Predictions of a model fitted to DFT for possibly hypothetical materials (not simulated directly)

Formula	Symmetry	Functional	Surface formation energy [J/m^2]
Cu3O4(1-10) surface	P-1, #2	ML-r2SCAN+rVV10	0.85